Mg14Ag13 (space group Pm-3m) by ML-r2SCAN -> estimated band gap 0.0 eV
LaGd7Ga8O24 (space group Cm), neutral vacancy on the gadolinium sublattice (VGd), Gd-rich by ML-r2SCAN -> formation energy 13.3 eV
Sr3InPd6Pt15 (space group Cm), (100)-oriented surface by ML-r2SCAN -> work function 4.1 eV
a-FeWTa (atomic ratio Fe:W:Ta = 57:27:16) by ML-r2SCAN (remark: a learned potential made the glass) -> formation energy 0.3 eV/atom